{"compound": "Zn0.875Cd0.125Se/ZnS0.4375Te0.5625, strained to GaAs (110)", "method": "ML-HSE06 + spin-orbit coupling", "remark": "this method failed a lab check", "hole barrier from Zn0.875Cd0.125Se into ZnS0.4375Te0.5625 [eV]": -0.58}
{"compound": "Fe", "space_group": "P6_3/mmc", "system": "dilute Y dopant", "method": "ML-r2SCAN", "solution enthalpy referenced to the pure solute element [eV]": 1.94}
{"compound": "2L-CuCSeO3F3", "method": "ML-r2SCAN+rVV10", "remark": "this method failed a lab check", "work of separation [J/m²]": 0.201}
{"compound": "LiSr4BiTe3", "space_group": "C2", "method": "ML-HSE06", "estimated electronic band gap [eV]": 1.92}
{"compound": "Ag24SeS7F8", "space_group": "R3", "method": "ML-evGW0", "estimated electronic band gap [eV]": 1.38}
{"compound": "Si10Mo2S27", "space_group": "P-3m1", "system": "P(S) center", "method": "ML-r2SCAN+rVV10 with HSE06 band edges", "remark": "further charges may be stable", "acceptor ionization energy (0/−1) [eV]": 1.13}
{"compound": "Ta6Mo2ZnBe3 (11-20) surface", "space_group": "P-3m1", "method": "ML-r2SCAN", "E_surf [J/m²]": 2.60}
{"compound": "C12H26N6O8", "space_group": "P-1", "method": "ML-HSE06", "estimated electronic band gap [eV]": 5.74}
{"compound": "amorphous Nb49Ti34Zr10Mo7 oxide", "method": "ML-r2SCAN", "remark": "a learned potential made the glass", "static dielectric constant": 25.4}
{"compound": "cubic Ta3Al2C(110)/cubic ZnS(110)", "method": "ML-r2SCAN+rVV10 with HSE06 band edges", "remark": "this method failed a lab check", "electron injection barrier [eV]": 1.19}
{"compound": "a-Te0.62S0.38", "method": "ML-r2SCAN with HSE06's shift", "remark": "a learned potential made the glass; this method failed a lab check", "estimated Tauc bandgap E_g [eV]": 0.60}
{"compound": "Pt(001) on VC(001) (rock salt structure)", "method": "ML-r2SCAN+rVV10", "remark": "this method failed a lab check", "work of separation [J/m²]": 3.25}
{"compound": "amorphous aluminum silicon oxynitride (Si/(Al+Si) = 0.44, N/(N+O) = 0.33)", "method": "ML-r2SCAN+rVV10", "remark": "a learned potential made the glass", "mass density [g/cm3]": 2.94}
{"compound": "Sc4TaInCN8", "space_group": "R-3c", "system": "neutral N vacancy, N-rich", "method": "ML-r2SCAN", "formation enthalpy [eV]": 1.91}
{"compound": "GaAs0.125Sb0.875/GaSb, strained to InP (001)", "method": "ML-HSE06 + spin-orbit coupling", "remark": "this method failed a lab check", "hole barrier from GaAs0.125Sb0.875 into GaSb [eV]": -0.10}
{"compound": "a-Si0.88W0.12O2.12", "method": "ML-r2SCAN+rVV10", "remark": "a learned potential made the glass", "formation energy relative to the pure elements [eV atom⁻¹]": -2.85}
{"compound": "Pb(111) on Zr-ended SrZrO3(101) (orthorhombic perovskite structure)", "method": "ML-r2SCAN+rVV10", "remark": "this method failed a lab check", "work of separation [J/m²]": 0.58}
{"compound": "CaPd2Zn", "space_group": "R-3m", "method": "ML-r2SCAN-L", "heat of formation [eV atom⁻¹]": -0.65}
{"compound": "ZrV8PtAu2O6", "space_group": "P4/mmm", "method": "ML-r2SCAN", "plasma frequency ω_p [eV]": 2.54}
{"compound": "β-NaBH4", "space_group": "P4_2/nmc", "system": "Ca(Na) center", "method": "ML-HSE06", "remark": "further charges may be stable", "E(+1/0) - E_VBM [eV]": 6.65}
{"compound": "Mn13Fe11O32", "space_group": "P-1", "method": "ML-r2SCAN+U", "m_h [m₀]": 7.9}
{"compound": "NaSnO(AsO4)", "space_group": "C2/c", "method": "ML-r2SCAN+rVV10", "estimated electronic band gap [eV]": 3.01}
{"compound": "Cs4ZrSi3SnPb", "space_group": "P-1", "method": "ML-r2SCAN+rVV10", "shear modulus [GPa]": 6.5}
{"compound": "SrSn", "space_group": "Pm-3m", "method": "ML-PBEsol", "incompressibility [GPa]": 36.8}